Approximate values from a learned model for materials that may not exist

With ML-r²SCAN+U+rVV10, we obtain for InSnMo$_2$Rh$_2$O$_2$ in P6$_3$/mmc a phonon free energy at 100 K of 37.9 meV per atom.

With ML-DFT (r2SCAN), we obtain for Sr9Sn3N2 in P-3m1 a phonon free energy at 100 K of 16.3 meV per atom.

With ML-DFT (r2SCAN), we obtain for LiNd$_2$(CN$_2$)$_2$F$_3$ in P6$_3$mc a phonon free energy at 100 K of 82.6 meV per atom.

Calculations on NaSbOS in P63mc with ML-DFT (r2SCAN) yield a phonon free energy at 100 K of 36.3 meV per atom.

Calculations on Ag2CdGeS3Se in Cm with ML-DFT (r2SCAN) yield a phonon free energy at 100 K of 22.5 meV per atom.

Calculations on MnCrAgSe$_2$S$_2$ in P1 with ML-DFT (r2SCAN) yield a phonon free energy at 100 K of 27.5 meV per atom.

Calculations on CuBaSe in P2$_1$3 with ML-DFT (r2SCAN) yield a phonon free energy at 100 K of 11.1 meV per atom.

With ML-DFT (r2SCAN), we obtain for Sr$_3$CoN$_3$ in Cmcm a phonon free energy at 100 K of 45.5 meV per atom.